Approximate values from a learned model for possibly hypothetical materials (not simulated directly).

* AgCd2InSe2S2 (Cm): ML-r2SCAN+rVV10 lattice contribution to the thermal conductivity at room temperature (directional average, single isotope per element, r2SCAN + BTE) 0.84 W/(m K)
* Mg2SeS (R-3m), at 300 K: ML-r2SCAN+rVV10 lattice thermal conductivity κ_pure of isotopically pure material 6.1 W/(m K)
* LiBe4BSeS5 (P2_1, No. 4), at 300 K: ML-r2SCAN lattice thermal conductivity κ_pure of isotopically pure material 23.7 W/(m K)
* Cs4CdIn12Ge6P4 (R-3): ML-r2SCAN lattice contribution to the thermal conductivity at room temperature (directional average, single isotope per element, r2SCAN + BTE) 0.91 W/(m K)
* Zn3TeSe2 (Cc, No. 9), at 300 K: ML-r2SCAN lattice thermal conductivity κ_pure of isotopically pure material 12.0 W/(m K)
* AgInSiTe4 (P222, No. 16): ML-r2SCAN lattice contribution to the thermal conductivity at room temperature (directional average, single isotope per element, r2SCAN + BTE) 1.50 W/(m K)
* CuSbP2Te6 (R-3, No. 148), at 300 K: ML-r2SCAN+rVV10 lattice thermal conductivity κ_pure of isotopically pure material 0.87 W/(m K)
* MgOSe (P2_1/c, No. 14), at 300 K: ML-r2SCAN lattice thermal conductivity κ_pure of isotopically pure material 5.4 W/(m K)
* Sn2Te3 (Cc, No. 9), at 300 K: ML-r2SCAN+rVV10 lattice thermal conductivity κ_pure of isotopically pure material 0.38 W/(m K)
* GdYScSbO7 (Imma, No. 74), at 300 K: ML-r2SCAN lattice thermal conductivity κ_pure of isotopically pure material 2.13 W/(m K)
* Cd3Te2Se (Amm2, No. 38): ML-r2SCAN+rVV10 lattice contribution to the thermal conductivity at room temperature (directional average, single isotope per element, r2SCAN + BTE) 3.13 W/(m K)
* Na4Sc3PuS8 (R-3m, No. 166), at 300 K: ML-r2SCAN lattice thermal conductivity κ_pure of isotopically pure material 3.5 W/(m K)
* Sr2Sc2MnGa6N10 (P-1, No. 2): ML-r2SCAN lattice contribution to the thermal conductivity at room temperature (directional average, single isotope per element, r2SCAN + BTE) 7.0 W/(m K)
* Cs4La3YSe8 (R-3m, No. 166): ML-r2SCAN lattice contribution to the thermal conductivity at room temperature (directional average, single isotope per element, r2SCAN + BTE) 1.77 W/(m K)
* Zn3Sb4O9 (R3), temperature: 300: ML-r2SCAN lattice contribution to the thermal conductivity at room temperature (directional average, single isotope per element, r2SCAN + BTE) 1.13 W/(m K)
* AgAlTeSe (Cc): ML-r2SCAN+rVV10 lattice contribution to the thermal conductivity at room temperature (directional average, single isotope per element, r2SCAN + BTE) 0.94 W/(m K)
* Cs2NaBAs2 (C2/m, No. 12): ML-r2SCAN lattice contribution to the thermal conductivity at room temperature (directional average, single isotope per element, r2SCAN + BTE) 0.51 W/(m K)
* Sm3InO6 (Pmc2_1, No. 26): ML-r2SCAN lattice contribution to the thermal conductivity at room temperature (directional average, single isotope per element, r2SCAN + BTE) 3.11 W/(m K)
* KMg2ReN4 (Pmn2_1, No. 31), at 300 K: ML-r2SCAN lattice thermal conductivity κ_pure of isotopically pure material 7.6 W/(m K)
* MgZn11Ti24O60 (Imm2, No. 44), temperature: 300: ML-r2SCAN lattice contribution to the thermal conductivity at room temperature (directional average, single isotope per element, r2SCAN + BTE) 5.7 W/(m K)
* Y3WO6(BO3) (P6_3, No. 173), temperature: 300: ML-r2SCAN lattice contribution to the thermal conductivity at room temperature (directional average, single isotope per element, r2SCAN + BTE) 2.66 W/(m K)
* K3TlCO4 (C2, No. 5), at 300 K: ML-r2SCAN lattice thermal conductivity κ_pure of isotopically pure material 0.64 W/(m K)
* BBaO2 (P63/mmc), at 300 K: ML-r2SCAN lattice thermal conductivity κ_pure of isotopically pure material 2.96 W/(m K)
* Cd4Sb6Se12S (P-1, No. 2): ML-r2SCAN+rVV10 lattice contribution to the thermal conductivity at room temperature (directional average, single isotope per element, r2SCAN + BTE) 0.77 W/(m K)
* BaFeMnO6 (P312, No. 149): ML-r2SCAN lattice contribution to the thermal conductivity at room temperature (directional average, single isotope per element, r2SCAN + BTE) 4.5 W/(m K)
* tricalcium phosphate (R-3m, No. 166), temperature: 300: ML-r2SCAN lattice contribution to the thermal conductivity at room temperature (directional average, single isotope per element, r2SCAN + BTE) 1.86 W/(m K)
* InAl4Sb5 (Imm2, No. 44): ML-r2SCAN+rVV10 lattice contribution to the thermal conductivity at room temperature (directional average, single isotope per element, r2SCAN + BTE) 19.7 W/(m K)
* C12H16N2O4S2 (P2_12_12, No. 18): ML-r2SCAN lattice contribution to the thermal conductivity at room temperature (directional average, single isotope per element, r2SCAN + BTE) 1.34 W/(m K)
* PtSi64 (R-3m, No. 166), at 300 K: ML-r2SCAN lattice thermal conductivity κ_pure of isotopically pure material 10.6 W/(m K)
* Th2SnO5 (P21/m), temperature: 300: ML-r2SCAN lattice contribution to the thermal conductivity at room temperature (directional average, single isotope per element, r2SCAN + BTE) 4.0 W/(m K)
* Be3AlO4F (I4/mcm, No. 140): ML-r2SCAN lattice contribution to the thermal conductivity at room temperature (directional average, single isotope per element, r2SCAN + BTE) 28.9 W/(m K)
* SrGeO2 (P4/n, No. 85), temperature: 300: ML-r2SCAN lattice contribution to the thermal conductivity at room temperature (directional average, single isotope per element, r2SCAN + BTE) 2.97 W/(m K)